Machine-learning estimates, not calculations

Compound; Space group; System; Method; Remark; Result
α-Al2O3; -; nearest-neighbor pair of an extra, interstitial F atom and an extra, interstitial Cu atom; ML-estimated HSE06; shallow levels aren't counted; distance of the +1/0 level below the conduction band 4.85 eV
InGaZnO4; P2/m; Sr atom occupying a Zn site beside Fe on the In site, an ordered alloy; estimated HSE06; shallow levels aren't counted; CBM-referenced depth of ε(+1/0) 2.53 eV
monoclinic ZrO2; -; interstitial O atom next to N substituting for O; ML-HSE06; shallow levels aren't counted; transition level below conduction band (+6/+5) 5.18 eV
zinc-blende GaAs; -; S on the As site paired with Ta on the Ga site; ML-HSE06; shallow levels aren't counted; +3/+2 transition level relative to the CBM (downward) 1.33 eV
cubic BAs; F-43m; complex of calcium replacing a boron atom and cadmium on the boron site; ML-predicted HSE06; shallow levels aren't counted; 0/-1 level below the conduction band minimum 1.12 eV
wurtzite GaN; -; substitutional Mo on the Ga sublattice next to a Ti atom occupying a Ga site; ML-predicted HSE06; shallow levels aren't counted; transition level below conduction band (+3/+2) 2.16 eV
monoclinic HfO2; -; manganese atom occupying a hafnium site paired with an oxygen vacancy; ML-estimated HSE06; shallow levels aren't counted; transition level below conduction band (+1/0) 3.5 eV
Si-I; -; nitrogen replacing a silicon atom paired with palladium at a silicon site; ML-predicted HSE06; shallow levels aren't counted; depth of the 0/-1 level below the CBM 0.52 eV
hexagonal lanthanum oxide; -; pair made of Zr at the La position and vanadium at an interstitial site; estimated HSE06; shallow levels aren't counted; transition level ε(1−/0) measured down from the CBM 0.64 eV
β-Si3N4; -; one B atom in place of a host Si atom with substitutional La on the Si site as its nearest neighbour; ML-predicted HSE06; shallow levels aren't counted; depth of the +1/0 level below the CBM 5.37 eV
3C-SiC; F-43m; nearest-neighbor pair of an Y atom occupying a Si site and O replacing a C atom; ML-estimated HSE06; shallow levels aren't counted; CBM-referenced depth of ε(+1/0) 0.07 eV
anatase (TiO2); -; nearest-neighbor pair of an Y atom occupying a Ti site and Te substituting for O; ML-estimated HSE06; shallow levels aren't counted; +5/+3 thermodynamic level below the CBM 2.11 eV